Estimates from a network trained on simulations

ML-r2SCAN meta-GGA run on PtNi3 (Pm-3m), Pt and Ni on each other's sites, charge: 0 finished: energy cost of swapping two nearby atoms = 0.34 eV
ML-r2SCAN with HSE06 band edges run on Y5Lu3O12 (Ia-3d), point defect N_O (remark: further charges may be stable) finished: (0/−1) charge transition level above the VBM = 2.22 eV
ML-HSE06 hybrid DFT run on elemental selenium (Se) (P3121), point defect Pd_Se (remark: further charges may be stable) finished: (0/−1) charge transition level above the VBM = 0.83 eV
ML-r2SCAN+rVV10 run on PdTeO3 (P21/m) (remark: without LO-TO splitting) finished: top zone-centre optical mode = 702 cm^-1
ML-r2SCAN+D3 run on amorphous silicon-antimony-selenium (7 at.% Si, 8 at.% Sb and 85 at.% Se) (remark: a learned potential made the glass) finished: estimated electronic band gap ignoring tail states = 1.49 eV
ML-r2SCAN meta-GGA run on ZrSrTeO6(0001) surface (P-31c) finished: ionization energy = 5.28 eV
ML-HSE06 hybrid DFT run on lithium tetrafluoroaurate (LiAuF4) (P63/m) finished: electronic part of the relative permittivity (εel) = 2.46
an ML model of a dielectric-dependent hybrid + SOC run on BaHf0.5Sn0.5O3/BaTiO3 heterostructure, pseudomorphic on LaAl0.75Sc0.25O3(001) (remark: this method failed a lab check) finished: barrier height for holes going from BaHf0.5Sn0.5O3 to BaTiO3 = -0.78 eV
an ML model of the study of a defect (r2SCAN, against HSE06's band edges, with one trapped carrier's self-interaction removed) run on gallium(III) nitride (GaN) (P63mc), point defect Li_Ga (remark: further charges may be stable) finished: E_form (mid-gap Fermi level, growth conditions favoring the defect) = 3.26 eV
ML-r2SCANh run on InCu2BS4 (P4/ncc) (remark: without LO-TO splitting) finished: top zone-centre optical mode = 650 cm^-1
ML-r2SCAN meta-GGA run on Li2PtI6 (R-3) finished: high-frequency dielectric constant ε∞ (r2SCAN) = 6.26
ML-r2SCAN meta-GGA run on Hf3TaSi4 (P6222) finished: room-temperature resistivity = 35.2 μΩ-cm
ML-r2SCAN meta-GGA run on MnCoNaSe4 (Imma) finished: free-carrier plasma frequency = 1.04 eV
ML-r2SCAN+rVV10 run on VCuTlCsTe4 (Cc) finished: mh = 1.42 m₀
ML-HSE06 + SOC run on In0.25Ga0.75As0.0625Sb0.9375/Al0.0625Ga0.9375Sb on InAs(110) (remark: this method failed a lab check) finished: barrier height for holes going from In0.25Ga0.75As0.0625Sb0.9375 to Al0.0625Ga0.9375Sb = 0.09 eV
ML-r2SCAN+rVV10 run on Pm-3n Nb3Sn (111)/I4/mmm Sr2ZnN2 (001) stack (remark: this method failed a lab check) finished: work of separation = 2.26 J/m^2
ML-r2SCAN+rVV10 with HSE06 band edges run on I4/mmm TiAl3(001) on I41/amd NbBO4(110) (remark: this method failed a lab check) finished: Schottky barrier Φn = 0.51 eV
ML-r2SCAN meta-GGA run on Pt3NaO4 (Pm-3n) finished: heat of formation = -0.78 eV atom⁻¹
ML-r2SCAN meta-GGA run on GaIn (P4/mmm) finished: modulus of rigidity (G) = 7.4 GPa
ML-HSE06 hybrid DFT run on Ni4CrY2Ge3 (P-4m2) finished: estimated Eg = 0.00 eV
ML-r2SCAN+rVV10 run on amorphous P-Si-Al-Hf-O (cation ratio P:Si:Al:Hf = 49:26:23:2) (remark: a learned potential made the glass) finished: mass density = 2.50 g cm⁻³
ML-r2SCAN meta-GGA run on Mo3B(10-11) surface (P-31m) finished: WF = 4.17 eV
ML-r2SCAN meta-GGA run on RuRh6Ga (P4/mmm) finished: estimated Eg = 0.00 eV
ML-r2SCAN meta-GGA run on Zn5Pd3 (Cm) finished: modulus of rigidity (G) = 40.4 GPa
ML-r2SCAN+U and PBEsol+U run on V2Mg4O9 (Ibam) finished: electronic part of the relative permittivity (εel) = 3.40
ML-r2SCAN meta-GGA run on Pt2Sn3 contact to AlGaN2 (10-10) finished: energy per unit interface area = 1.80 J/m^2
ML-HSE06 hybrid DFT run on Pd2BaSe3 (P41212) finished: estimated Eg = 1.42 eV
ML-r2SCAN+rVV10 with HSE06 band edges run on 1L BiOBr in contact with Ni (100) (remark: this method failed a lab check) finished: Schottky barrier Φn = -0.50 eV
ML-HSE06 hybrid DFT run on TlAgOsCl6 (P21212) finished: estimated Eg = 1.39 eV
ML-HSE06 hybrid DFT run on Li2NaPS4 (I-42m) finished: estimated Eg = 3.62 eV
ML-r2SCAN with HSE06's shift run on amorphous Sb17Ga24Se59 (remark: a learned potential made the glass; this method failed a lab check) finished: estimated optical band gap (Tauc) = 1.57 eV
ML-r2SCAN+rVV10 run on Ir14Fe7La5S34 (Pmm2) finished: estimated Eg = 0.04 eV